Machine-learning estimates, not calculations

When the P-Fe pair (P(O)–Fe(Zn)) in wurtzite zinc(II) oxide is calculated with surrogate HSE06, the binding energy (positive if they attract) (Fe_Zn(+1) + P_O(-1) → Fe_Zn–P_O(0)) is 1.23 eV.
We ran ML-predicted HSE06 on the Y-Ge pair (Y(B)–Ge(B)) in hexagonal boron nitride and found that its binding energy (positive if they attract) (Ge_B(-1) + Y_B(0) → Ge_B–Y_B(-1)) is 0.63 eV.
When the Ni-H pair (Ni(i)–H(i)) in alpha-aluminium oxide [R-3c, No. 167] is calculated with ML-estimated HSE06, the binding energy (positive if they attract) (Fermi level at the conduction band's bottom) is 0.35 eV.
When S on Si's site next to interstitial Fe in diamond cubic Si [Fd-3m] is calculated with ML-estimated HSE06, the binding energy (positive if they attract) (S_Si(0) + Fe_i(0) → S_Si–Fe_i(0)) is 0.96 eV.
When the Y-Re pair (Y(Hf)–Re(Hf)) in monoclinic hafnium dioxide [P21/c, No. 14] is calculated with surrogate HSE06, the binding energy (positive if they attract) (Fermi level at mid-gap) is 0.33 eV.
We ran ML-estimated HSE06 on the Si-As pair (Si(Ti)–As(Sr)) in tetragonal strontium titanium oxide [I4/mcm, No. 140] and found that its binding energy (positive if they attract) (As_Sr(-1) + Si_Ti(0) → As_Sr–Si_Ti(-1)) is 0.08 eV.
When the O-Ta pair (O(i)–Ta(Al)) in w-aluminum nitride is calculated with ML-predicted HSE06, the binding energy (positive if they attract) (Ta_Al(+2) + O_i(0) → Ta_Al–O_i(+2)) is 0.41 eV.
When P on Si's site next to interstitial Cl in HfSiO4 [I41/amd] is calculated with ML-HSE06, the binding energy (positive if they attract) (P_Si(+1) + Cl_i(-1) → P_Si–Cl_i(0)) is 0.98 eV.
We ran estimated HSE06 on the Cu-Zn pair (Cu(i)–Zn(Y)) in C-type yttrium(III) oxide and found that its binding energy (positive if they attract) (Zn_Y(-1) + Cu_i(+2) → Zn_Y–Cu_i(+1)) is 1.52 eV.
We ran ML-predicted HSE06 on the Si-Sb pair (Si(N)–Sb(Si)) in β-silicon nitride [P63/m, No. 176] and found that its binding energy (positive if they attract) (Sb_Si(+1) + Si_N(+2) + h⁺ → Sb_Si–Si_N(+4)) is 0.59 eV.
We ran estimated HSE06 on the Sb-Ag pair (Sb(Si)–Ag(Si)) in zincblende Si0.5Ge0.5 (an ordered alloy) and found that its binding energy (positive if they attract) (between neutral defects) is 0.95 eV.
We ran surrogate HSE06 on N on C's site next to interstitial Co in 3C-SiC [F-43m] and found that its binding energy (positive if they attract) (N_C(+1) + Co_i(+1) → N_C–Co_i(+2)) is -0.58 eV.
When the O-B pair (O(Si)–B(Si)) in quartz (silicon dioxide) [P3221, No. 154] is calculated with ML-predicted HSE06, the binding energy (positive if they attract) (B_Si(0) + O_Si(+1) → B_Si–O_Si(+1)) is 1.92 eV.
We ran surrogate HSE06 on B on Hf's site next to Ti on Hf's site in HfZrO4 [Pc] (an ordered alloy) and found that its binding energy (positive if they attract) (B_Hf(-1) + Ti_Hf(-2) → B_Hf–Ti_Hf(-3)) is 0.13 eV.
When the K-Ca pair (K(Sn)–Ca(Sn)) in rutile stannic oxide is calculated with ML-estimated HSE06, the binding energy (positive if they attract) (Fermi level at mid-gap) is 1.23 eV.
When the K-H pair (K(i)–H(i)) in 2H-molybdenum(IV) sulfide [P63/mmc, No. 194] is calculated with ML-predicted HSE06, the binding energy (positive if they attract) (H_i(-1) + K_i(+1) → H_i–K_i(0)) is 0.78 eV.